Approximate values from a learned model (not calculations):

Within ML-r2SCAN+rVV10 with HSE06 band edges, a cadmium-on-magnesium antisite defect (CdMg) in ordered Mg0.25Zn0.5Cd0.25S in #121 (at the chemical potential limit most favorable to the defect) (remark: further charges may be stable) is found to have an E_f(q = +2, EF = E_VBM) of 0.6 eV.
Within ML-r2SCAN with HSE06 band edges, interstitial oxygen (O_i) in strontium gallate in #4 (at the chemical potential limit most favorable to the defect) (remark: further charges may be stable) is found to have an E_f(q = +2, EF = E_VBM) of 1.2 eV.
Within ML-r2SCAN with HSE06 band edges, substitutional chromium on the zinc site (CrZn) in ordered ZnGe0.5Si0.5P2 in #82 (at the chemical potential limit most favorable to the defect) (remark: further charges may be stable) is found to have an E_f(q = +2, EF = E_VBM) of 0.7 eV.
Within ML-r2SCAN+rVV10 with HSE06 band edges, Mg on Y's site in Ba2YGaTe5 in Cmc21 (in the growth that favours it most) (remark: further charges may be stable) is found to have an E_f(q = +2, EF = E_VBM) of 1.1 eV.